Machine-learning estimates, not calculations

With ML-r²SCAN+rVV10, we obtain for C2/m Ta2Te3(20-1) on I-42m Zr3GeO8(101) (remark: this method failed a lab check: work of separation) an ideal work of separation (W_sep) of 0.41 J/m^2. With ML-r²SCAN+rVV10, we obtain for K2SnCl6(111) on top of RbNdO2(0001) an ideal work of separation (W_sep) of 0.63 J/m^2. With ML-r²SCAN+rVV10, we obtain for MoP2(010) on top of K2HgO2(110) (remark: this method failed a lab check: work of separation) an ideal work of separation (W_sep) of 0.41 J/m^2. Calculations on fcc Co(111) on top of AuSn4(010) with ML-r²SCAN+rVV10 yield an ideal work of separation (W_sep) of 2.59 J/m^2.